crystal, space group, method, "ω_p,min [eV]"
La₅RhAg₄, "P4/mmm, tetragonal", ML-r2SCAN meta-GGA, 3.4